All results below come from a machine-learned surrogate that estimates what the named method would give; none is a calculation or measurement. Some random noise has been added.

The ML-predicted HSE06 data give the E_bind (neutral pair from neutral constituents, positive if bound) for a complex of a S atom occupying a Si lattice site and a Ni atom occupying a Si lattice site in zincblende Si0.5Ge0.5 (ordered alloy structure) as 1.4 eV.
At the ML-predicted HSE06 level, the complex binding energy (energy cost of separating the pair) for neutral defects for Pt on Si's site next to interstitial Li in zinc-blende SiGe (F-43m, an ordered alloy) is 1.19 eV.
The ML-predicted HSE06 prediction for the E_bind (positive = bound) for neutral pair from neutral constituents of the Cu-H pair (Cu_Ge–H_Si) in zinc-blende Si0.5Ge0.5 (ordered mixed crystal) is 1.08 eV.
The value we adopt for the ML-predicted HSE06 binding energy of the complex for neutral defects (energy cost of separating the pair) of a zinc–tantalum defect pair (Znᵢ–Ta_{Si}) in silicon is 1.22 eV.
In this work, the E_bind (neutral pair from neutral constituents, energy released on pairing) for a Sb–Na defect pair (Sb_Si–Na_Si) in zinc-blende SiGe (atomically ordered alloy) at the ML-predicted HSE06 level is 1.5 eV.
ML-predicted HSE06 puts the interstitial binding energy (relative to the existing neutral cluster and a distant neutral interstitial, positive if bound) for an extra copper atom between lattice sites attached to a vacancy decorated with two Zn on adjacent substitutional sites in diamond-cubic Ge (Fd-3m) at about 2.9 eV.
Checked the ML-predicted HSE06 pairing energy (positive if bound) for neutral pair from neutral constituents for N_Ge–Nb_i in zinc-blende Si0.5Ge0.5 (No. 216, ordered mixed crystal) and got about 2.03 eV.
With ML-predicted HSE06, the Eb (neutral defects, positive = bound) for the Bi_Si-Li_Si associate in zinc-blende SiGe (F-43m, chemically ordered alloy) is about 1.4 eV.
Note that the ML-predicted HSE06 binding energy Eb for neutral pair from neutral constituents (energy released on pairing) for Pd on Ge's site next to Se on Ge's site in diamond-cubic Ge (Fd-3m) is 1.75 eV.
The ML-predicted HSE06 binding energy of the complex for neutral pair from neutral constituents (positive if bound) for the F_Si-Ru_i complex in zinc blende Si0.5Ge0.5 (ordered alloy structure) is 2.16 eV.
System: the Ge2V complex in diamond cubic Si (Fd-3m, cubic) with an interstitial nitrogen atom attached; functional: ML-predicted HSE06; trapping energy (energy released when the neutral cluster binds one more neutral interstitial): 3.72 eV.
ML-predicted HSE06 | the Mn$_{Ge}$-Co$_{i}$ associate in zinc-blende SiGe (atomically ordered alloy) | E$_b$ for neutral pair from neutral constituents (positive = bound) | 1.9 eV
Within ML-predicted HSE06, the binding energy of the added interstitial for the MgV complex in diamond cubic Si (Fd-3m) after capturing the Mo_i defect (remark: all defects neutral) comes to 2.53 eV.
Estimated E_b (positive if bound) for neutral pair from neutral constituents for F in an interstitial position next to vanadium substituting for Ge in zinc blende SiGe (compositionally ordered alloy) (ML-predicted HSE06): 1.9 eV.
